{"compound": "ZnNiY2", "space_group": "P21/m", "method": "ML-r2SCAN", "atomization energy per atom [eV per atom]": 3.94}
{"compound": "IrMg3Rb2O6", "space_group": "C2/m", "method": "ML-r2SCAN", "atomization energy per atom [eV per atom]": 4.58}
{"compound": "Au3Ir2Hf3", "space_group": "P-62m", "method": "ML-r2SCAN", "atomization energy per atom [eV per atom]": 6.24}
{"compound": "V2P", "space_group": "Pnnm", "method": "ML-r2SCAN", "atomization energy per atom [eV per atom]": 5.18}
{"compound": "MoZn2SiN4", "space_group": "P1", "method": "ML-r2SCAN", "atomization energy per atom [eV per atom]": 4.62}
{"compound": "Pt2Mo", "space_group": "Immm", "method": "ML-r2SCAN+rVV10", "atomization energy per atom [eV per atom]": 6.37}
{"compound": "ZnNbTi2", "space_group": "P4/mmm", "method": "ML-r2SCAN", "atomization energy per atom [eV per atom]": 4.42}
{"compound": "WTi2Si2", "space_group": "I4/mmm", "method": "ML-r2SCAN", "atomization energy per atom [eV per atom]": 5.94}